Machine-learning estimates (not simulated directly)

Rb2Ga7 intermetallic [No. 85] / ML-DFT (r2SCAN) / phonon-limited resistivity at 300 K: 59 μΩ cm
LaPtCuGa5 intermetallic [No. 44] / ML-DFT (r2SCAN) / bulk modulus: 96 GPa
cobalt nickel copper hydride (Co2Ni6Cu2H5) [No. 164] / ML-DFT (r2SCAN) / estimated band gap: 0.00 eV
titanium iron carbide (TiFe3C) [No. 221], (110) surface plane / ML-RPBE / adsorption energy of OH by RPBE: -1.31 eV